ML-r²SCAN with HSE06 band edges gives Li_Ca in Ca₂TiO₄ (Pnma) (remark: further charges may be stable) an E(0/-) - E_VBM of 1.42 eV. ML-r²SCAN with HSE06's shift gives melt-quenched amorphous silicon yttrium phosphorus oxide (Si₀.₇₁Y₀.₂P₀.₀₉O₁.₉₄₅) (remark: a learned potential made the glass; this method failed a lab check) a predicted optical band gap Eg from the Tauc plot of 6.77 eV. ML-HSE06 gives SiNBr (Pmmn) an optical permittivity ε_opt of 3.60. ML-r²SCAN gives AgPd₂Te₄ (P2/m) a plasma frequency of 3.68 eV. ML-r²SCAN+rVV10 with HSE06 band edges gives monolayer ZrS3 on In(101) (remark: this method failed a lab check) an electron barrier height of 0.04 eV. ML-r²SCAN predicts that Cu₃Si₅Ge₂H₅(1 0 1̄) surface (Pm) has an ionisation energy of 4.71 eV. ML-r²SCAN+rVV10 with HSE06 band edges gives trigonal CaMg₂N₂(101̄1) covered by cubic NbRuSb(110), lattice match 3 a valence band offset ΔEv (positive if lower in CaMg₂N₂) of 1.14 eV. ML-r²SCAN with HSE06's shift predicts that amorphous Hf57Mg17Zr16Fe10 oxide (remark: a learned potential made the glass; this method failed a lab check) has a predicted optical band gap Eg from the Tauc plot of 4.71 eV. ML-r²SCAN predicts that CsPd(SO₄)₂(1 0 1) surface (P1̄) has an ionisation energy of 7.12 eV. ML-r²SCAN with HSE06's shift gives melt-quenched amorphous silicon bismuth niobium sodium oxide (Si₀.₅Bi₀.₂Nb₀.₁₇Na₀.₁₃O₁.₇₉) (remark: a learned potential made the glass; this method failed a lab check) a predicted optical band gap Eg from the Tauc plot of 4.37 eV. ML-r²SCAN+rVV10 with HSE06 band edges gives Co(0001) on zinc blende-structured BAs(110) an electron barrier height of 1.38 eV. ML-r²SCAN with HSE06's shift gives amorphous Ta59Ni41 oxide (remark: a learned potential made the glass; this method failed a lab check) a predicted optical band gap Eg from the Tauc plot of 4.54 eV. ML-r²SCAN predicts that BaZr3Ta2O5 (Cmcm) has a shear modulus G of 101 GPa. ML-r²SCAN predicts that ScAgOPo (P4/nmm) has an optical permittivity ε_opt of 11.0. ML-r²SCAN+rVV10 with HSE06 band edges gives rhombohedral CuGaO₂(011̄2) covered by trigonal Ho₂O₂Se(0001), lattice match 2 (remark: 4f levels left out) a valence band offset ΔEv (positive if lower in CuGaO₂) of 0.29 eV. ML-r²SCAN+rVV10 with HSE06 band edges predicts that monolayer GeS on an Al(110) electrode (remark: this method failed a lab check) has an electron barrier height of 0.88 eV. ML-r²SCAN predicts that CdGeP₂(1 1 0) surface (Pca2₁) has an E_surf of 0.66 J/m^2. ML-r²SCAN predicts that C₁₈H₁₄N₄O₆Zn (P1̄) has an optical dielectric constant calculated with r2SCAN of 3.01. ML-r²SCAN predicts that Ag₆GeO₄(SO₄) (I4₁/amd) has a ΔHf of -0.82 eV/atom. ML-r²SCAN gives CH₄N₃Rb (Pnma) a hole effective mass of 3.2 m_e. ML-r²SCAN gives Sc₄Nb₄F₂₇ (P1̄) a hole effective mass of 12.0 m_e. ML-r²SCAN gives melt-quenched amorphous Nb-Sr-O (cation ratio Nb:Sr = 90:10) (remark: a learned potential made the glass) a static relative permittivity of 23.0. ML-r²SCAN predicts that Mg on InAlAs2(110) has an interfacial energy per unit area (γ_int) of -0.29 J/m^2. ML-r²SCAN gives a neutral Mo vacancy in Ti4MoNi3 (Cmmm) (Mo-rich) an E_f of 2.22 eV.